Values estimated by a neural network for known or invented materials.

an ML model of the study of a defect (r²SCAN+rVV10, against HSE06's band edges, with one trapped carrier's self-interaction removed) gives a substitutional S impurity at the I site in In$_{2}$HfI$_{6}$ in P2$_{1}$/c, No. 14 (remark: further charges may be stable) a defect's formation energy in mid-gap, under the growth that favours it of 0.38 eV. ML-HSE06 + SOC predicts that the Ga$_{0.875}$In$_{0.125}$As/In$_{0.3125}$Al$_{0.6875}$As$_{0.125}$P$_{0.875}$ interface, strained to GaAs (001) (remark: this method failed a lab check) has an electron barrier from the first layer into the second of 0.18 eV. ML-r2SCAN gives Y$_{15}$ZrSi$_{16}$ (110) in Cmm2, No. 35 a work function of 3.32 eV. ML-r2SCAN predicts that Pb$_{48}$Al$_{31}$Cu$_{21}$ amorphous alloy (remark: a learned potential made the glass; the modulus is about 15% above a fully relaxed glass's) has a Young's modulus of 43.5 GPa. ML-r²SCAN on a learned potential's paths predicts that Ga migration by the vacancy mechanism in Ga3Cu3Si in P-43m (path: the easiest) has a migration barrier of 0.49 eV. ML-r²SCAN with HSE06 band edges gives a substitutional Cr impurity at the Ge site in ordered Ge$_{0.1875}$Si$_{0.8125}$ in P1, No. 1 (in the growth regime where the defect forms most readily) (remark: further charges may be stable) a formation energy with Fermi level in mid gap of 2.20 eV. ML-r2SCAN gives MgPdGa$_{6}$ (100) in C2/m, No. 12 a work function of 4.23 eV. ML-HSE06 + SOC gives the Zn$_{0.625}$Mg$_{0.375}$O/GaN interface, strained to Cd$_{0.25}$Zn$_{0.75}$O (0001) (remark: this method failed a lab check) a hole barrier from the first layer into the second of -0.35 eV. ML-r2SCAN predicts that La3Rh7Sb4 in C2/m has an energy of formation of -0.85 eV per atom. ML-r²SCAN+rVV10 predicts that CaCu$_{4}$S$_{3}$ in R3, No. 146 has a mean lattice thermal conductivity with one isotope of each element at 300 K by the Boltzmann equation in r2SCAN of 0.97 W/(m K). ML-r2SCAN predicts that Mn$_{5}$Cd$_{3}$Cu$_{3}$Si$_{3}$Ge$_{3}$ in I4mm, No. 107 has a bulk modulus of 87 GPa. ML-r²SCANh predicts that Bi$_{2}$SeO$_{6}$ in P321, No. 150 (remark: without LO-TO splitting) has a top optical phonon of 750 cm⁻¹. ML-r2SCAN predicts that the (010) surface of Ga2Se5 in P21212 has an ionization potential of 5.65 eV. ML-r²SCAN+rVV10 gives Bi$_{4}$Sn$_{4}$ (11$\bar{2}$) in P2$_{1}$/c, No. 14 a surface energy of 0.47 J/m². ML-r²SCAN+rVV10 with HSE06 band edges gives Cd(0001)/Zr-terminated CaZrO$_{3}$(010) (orthorhombic perovskite structure) an electron barrier of 2.02 eV. ML-r2SCAN predicts that Ba$_{7}$Pt$_{3}$ in P6$_{3}$mc, No. 186 has a plasma frequency of 1.48 eV. ML-r2SCAN gives CaPt$_{4}$As$_{6}$ (10$\bar{1}$) in C2/c, No. 15 a surface energy of 1.18 J/m². ML-r²SCAN, quasi-harmonic to first order gives Ti2Cu2GeSi in Cmmm a mean linear thermal expansion at 300 K by r2SCAN of 11.0 10⁻⁶/K. ML-r2SCAN predicts that TiCoPd (001) in C2/m, No. 12 has a surface energy of 1.72 J/m². ML-r²SCAN+rVV10 predicts that W(110)/Bi$_{2}$Te$_{3}$ monolayer has a unrelaxed work of separation of 3.25 J/m². ML-r2SCAN predicts that Ba$_{2}$CaVNiSn$_{7}$Rh in P$\bar{6}$m2, No. 187 has a shear modulus of 30.3 GPa. ML-r²SCAN+rVV10 with HSE06 band edges gives a film of cubic CdSe(110) on monoclinic SrBi$_{2}$O$_{4}$(100), fit 2 a valence offset (film less substrate) of 0.81 eV. ML-r²SCAN, from the Fermi surface predicts that Ti$_{2}$OPd in P4/mmm, No. 123 has a mean plasma frequency of 4.72 eV. ML-r²SCAN+rVV10 gives R-3m Sb(0001) on P-3m1 PtTe2(0001) (remark: this method failed a lab check) a work of separation of 0.42 J/m². ML-HSE06 gives RbIn$_{5}$S$_{8}$ in C2/m, No. 12 an electronic permittivity of 6.00. ML-r2SCAN predicts that Ca$_{12}$Ta$_{6}$Ag$_{4}$S$_{29}$O$_{10}$ in P1, No. 1 has a mean lattice thermal conductivity with one isotope of each element at 300 K by the Boltzmann equation in r2SCAN of 0.81 W/(m K). ML-r2SCAN gives ZrSi$_{2}$N$_{4}$ in Pbam, No. 55 a mean electron mass of 0.66 electron masses. ML-r2SCAN predicts that ordered Mg$_{3.5}$Zn$_{3.5}$Zr$_{5}$ in Pmma, No. 51 has an energy of formation of -0.16 eV per atom. ML-r2SCAN predicts that SbAsO$_{4}$ (001) in P2$_{1}$/m, No. 11 has a surface energy of 0.19 J/m². ML-r²SCAN+rVV10 gives Rb$_{2}$Sc$_{2}$PaSe$_{6}$ in C2/m, No. 12 (at a temperature of 300 K) an isotopically pure lattice thermal conductivity of 1.92 W/(m K). ML-r2SCAN gives Si3Pd on amorphous HfO2 (remark: a learned potential made the glass) a unrelaxed work of separation of 2.00 J/m². ML-r²SCAN+rVV10 with HSE06 band edges predicts that Fm-3m CoSi2(111) on F-43m TiCoSb(110) (remark: this method failed a lab check) has an electron barrier of 0.45 eV.